Machine-learning estimates for known or invented materials

AgDyCr2O8 (Cmmm) by ML-r²SCAN (remark: 4f levels left out) => estimated band gap 0.3 eV
CuScGe2As4 (P4/nbm) by ML-r²SCAN => estimated band gap 0.0 eV
NbIrRhIn (F-43m) by ML-r²SCAN => estimated band gap 0.0 eV
Sr6Cu2Si3Ge (Amm2) by ML-r²SCAN => estimated band gap 0.0 eV